These calculated values have been blurred a little, so none is exact

Task: estimate the approximate HSE06 result for the F_i defect in the first coordination shell of the F_i defect in zinc-blende SiGe (F-43m) (an ordered alloy) (remark: F_i–F_i(0) can rearrange into a lower defect; F_i(+1) can rearrange into a lower defect; F_i can rearrange into a lower defect).
Answer: binding energy (positive if they attract) (F_i(-1) + F_i(+1) → F_i–F_i(0)) 1.02 eV

Task: estimate the approximate HSE06 result for a single Cd atom replacing Ga and Sn substituting for Ga side by side in wurtzite GaN.
Answer: fixed-charge binding energy for Cd_Ga(0) + Sn_Ga(+1) → Cd_Ga–Sn_Ga(+1) 0.62 eV

Q: What does approximate HSE06 give for Zn replacing a Ga atom paired with a Ga vacancy in monoclinic Ga2O3 (remark: Zn_Ga–v_Ga(-4) may not be converged; Zn_Ga–v_Ga can rearrange into a lower defect; v_Ga can rearrange into a lower defect)?
A: The energy gain upon Zn_Ga(-1) + v_Ga(-3) → Zn_Ga–v_Ga(-4) is -0.43 eV.

Q: What does approximate HSE06 give for the Y_Hf substitutional defect immediately neighbouring Ti on the Hf sublattice in HfO2 (Pca21)?
A: The binding energy (positive if they attract) (Ti_Hf(-1) + Y_Hf(-1) → Ti_Hf–Y_Hf(-2)) is -0.1 eV.

Q: What does approximate HSE06 give for Zn on Ga's site next to a vacancy of Ga in InGaZnO4 (P2/m) (an ordered alloy) (remark: v_Ga(-2) can rearrange into a lower defect; v_Ga can rearrange into a lower defect)?
A: The fixed-charge binding energy (q = -3) is -0.66 eV.

Q: What does approximate HSE06 give for the F-on-O substitution paired with one In atom in place of a host Zn atom at nearest-neighbour distance in wurtzite ZnO?
A: The binding energy for all-neutral constituents is -0.54 eV.

Task: estimate the approximate HSE06 result for Al on Si's site next to a vacancy of Si in β-SiC (remark: Al_Si–v_Si(0) can rearrange into a lower defect; Al_Si–v_Si can rearrange into a lower defect; Al_Si(0) may not be converged; v_Si can rearrange into a lower defect).
Answer: binding energy (positive if they attract) (between neutral defects) 0.83 eV

Task: estimate the approximate HSE06 result for substitutional La on the Al sublattice paired with Ti substituting for Al in α-Al2O3.
Answer: fixed-charge binding energy (q = -2) 0.28 eV

Q: What does approximate HSE06 give for Ge substituting for Si and a single Bi atom replacing Si side by side in diamond cubic Si (Fd-3m)?
A: The binding energy when E_F lies at the conduction band's bottom is 0.13 eV.